Surrogate-model predictions

At the surrogate r²SCAN+rVV10 level, Pm3̄n Mo₃Si(111) deposited on P3̄m1 Sb₂Te(0001) shows a work of separation (WoS) of 2.66 J/m².